# Surrogate-model predictions for known or invented materials

compound, symmetry, system, theory, formation energy [eV]
Fe3InN, No. 221, "neutral missing N atom, N-rich regime", ML-PBEsol, 1.3
BaAu2GeS4, No. 23, "neutral missing S atom, S-rich regime", ML-r2SCAN, 1.7
Ni2ZrSb, No. 194, "neutral missing Ni atom, Ni-rich regime", ML-r2SCAN, 0.5
HfGeO4, I41/amd, "neutral Hf vacancy, Hf-rich", ML-r2SCAN, 16.5
BiInS3, No. 11, "neutral missing S atom, S-rich regime", ML-r2SCAN+rVV10, 1.9
YCuP2, No. 42, "neutral missing Y atom, Y-rich regime", ML-r2SCAN, 5.6
BaCuZnSn2, P4/nmm, "neutral Ba vacancy, Ba-rich", ML-r2SCAN, 3.8
MgAlSiO5, No. 58, "neutral missing O atom, O-rich regime", ML-r2SCAN+U, 0.9
Ba2CaSnSe4, No. 10, "neutral missing Se atom, Se-rich regime", ML-r2SCAN+rVV10, 4.0
ZrCr2B2MoC, No. 62, "neutral missing Mo atom, Mo-rich regime", ML-r2SCAN, 3.3
Ta2InN, No. 187, "neutral missing N atom, N-rich regime", ML-LDA, 3.1
NdRhPt5, No. 123, "neutral missing Nd atom, Nd-rich regime", ML-r2SCAN, 5.3
CaTi4SiN3, Pmma, "neutral N vacancy, N-rich", ML-r2SCAN, 3.9
Ag5Au3, No. 140, "neutral missing Ag atom, Ag-rich regime", ML-r2SCAN, 0.6
TaIr4Ga3, I4/mmm, "neutral Ta vacancy, Ta-rich", ML-r2SCAN, 1.0
Sc2PdAu, No. 123, "neutral missing Sc atom, Sc-rich regime", ML-PBEsol, 2.1
SrLa4Ga6O16, No. 6, "neutral missing O atom, O-rich regime", ML-r2SCAN, 5.1
NiReAsO7, No. 147, "neutral missing Re atom, Re-rich regime", ML-r2SCAN, 10.6
SmCo2In, No. 51, "neutral missing Sm atom, Sm-rich regime", ML-r2SCAN, 2.6
Ti, No. 139, "neutral monovacancy, Ti-rich regime", ML-r2SCAN, 2.1
V12WN3, No. 2, "neutral missing N atom, N-rich regime", ML-r2SCAN, 3.9
Lu2ZnS4, P-1, "neutral S vacancy, S-rich", ML-r2SCAN+rVV10, 4.2
Zn4GaPd2Pb, No. 187, "neutral missing Ga atom, Ga-rich regime", ML-r2SCAN, 1.1
BaIn2Te4, No. 66, "neutral missing Te atom, Te-rich regime", ML-r2SCAN+rVV10, 2.0